Surrogate-model predictions

With surrogate HSE06, we obtain for the (Ba_Al + Nb_Al) complex in aluminum arsenide (AlAs) (remark: shallow levels aren't counted) a charge-state transition level (0/-) referenced to the VBM of 1.48 eV.
With estimated HSE06, we obtain for La on Hf's site next to interstitial Mn in monoclinic HfO2 in P21/c an E_bind (La_Hf[-] + Mnᵢ[2+] -> (La_Hf–Mnᵢ)[+], isolated defects minus complex) of 0.8 eV.